Machine-learning estimates, not calculations

hexagonal La2O3, As_O-F_O pair by ML-HSE06 (remark: shallow levels aren't counted) → location of ε(+6/+4) above the valence band edge 1.63 eV
α-GaN, nearest-neighbor pair of a Si_Ga substitution and Na at a Ga site by ML-estimated HSE06 (remark: shallow levels aren't counted) → transition level above valence band (0/-1) 0.8 eV
beta-SiC, Sb substituting for C immediately neighbouring a single Be atom replacing C by ML-HSE06 (remark: shallow levels aren't counted) → location of ε(+2/+1) above the valence band edge 0.09 eV
Si-I, Pd occupying one Si site next to Pt occupying one Si site by ML-estimated HSE06 (remark: shallow levels aren't counted) → transition level above valence band (-1/-2) 1.05 eV
wurtzite BeO in P63mc, C on O's site next to Sb on Be's site by ML-estimated HSE06 (remark: shallow levels aren't counted) → thermodynamic 0/-1 level above the valence band 4.81 eV
HfZrO4 in Pc, Zr vacancy next to substitutional Lu on the Hf site, an ordered alloy by ML-HSE06 (remark: shallow levels aren't counted) → transition level above valence band (-3/-5) 2.17 eV
alpha-Al2O3, C on the Al sublattice paired with P at a site normally held by Al at nearest-neighbour distance by surrogate HSE06 (remark: shallow levels aren't counted) → ε(-5/-7) above the valence band maximum 7.77 eV
litharge-type SnO, 1NN complex of one Ga atom in place of a host Sn atom with Be on the Sn sublattice by surrogate HSE06 (remark: shallow levels aren't counted) → ε(0/-1) above the valence band maximum 0.24 eV
β-Ga2O3, W_Ga substitutional defect next to the O vacancy by surrogate HSE06 (remark: shallow levels aren't counted) → E(+1/0) − E_VBM 3.37 eV
rhombohedral LaAlO3 in R-3c, interstitial Be next to interstitial O by surrogate HSE06 (remark: shallow levels aren't counted) → ε(0/-2) referenced to the valence band edge 5.14 eV
bulk 2H-WSe2, Ga in place of one W atom beside Ga substituting for Se by ML-estimated HSE06 (remark: shallow levels aren't counted) → location of ε(-1/-2) above the valence band edge 0.79 eV
InGaZnO4 in P2/m, Ca_In-V_Zn pair, an ordered alloy by ML-predicted HSE06 (remark: shallow levels aren't counted) → 0/-2 ionization level above the VBM 1.6 eV
bulk hexagonal BN, complex of Ga replacing a N atom and a N interstitial by ML-predicted HSE06 (remark: shallow levels aren't counted) → transition level above valence band (+1/0) 2.65 eV
monoclinic HfO2, Ba_Hf-Mo_Hf complex by ML-estimated HSE06 (remark: shallow levels aren't counted) → -2/-3 ionization level above the VBM 5.1 eV
monoclinic ZrO2 in P21/c, Ge in place of one Zr atom paired with substitutional K on the Zr sublattice by ML-estimated HSE06 (remark: shallow levels aren't counted) → position of the -1/-3 level above the VBM 2.02 eV
alpha-quartz GeO2, nearest-neighbor pair of a lithium atom at an interstitial site and an extra, interstitial copper atom by estimated HSE06 (remark: shallow levels aren't counted) → transition level above valence band (+2/0) 3.56 eV